formula, functional, remark, electron barrier from the first layer into the second [eV]
GaSb–AlAsSb (75% Sb) heterointerface on Al0.75Ga0.25Sb(110), ML-HSE06 + SOC, this method failed a lab check, 0.4
InAlAs (43.75% In)–InAlAs (50% In) heterointerface on GaSb(001), ML-HSE06 + SOC, this method failed a lab check, -0.1